# ML estimates for known or invented materials (not simulated directly)

intermetallic ScNbPd₆(100) slab (P4/mmm, no. 123) / ML-RPBE / adsorption energy of H by RPBE: -0.48 eV
Na2GaBO4 (I-4), (101) surface / ML-DFT (r2SCAN) / surface energy: 0.91 J/m²
LaZn₄ contact to AlN(000-1) / ML-r²SCAN with HSE06 band edges (remark: this method failed a lab check) / electron barrier: 2.97 eV
magnesium platinum fluoride MgPtF₆ (P-31c, no. 163) / ML-DFT (r2SCAN) (remark: without LO-TO splitting) / highest zone-center phonon: 646 cm⁻¹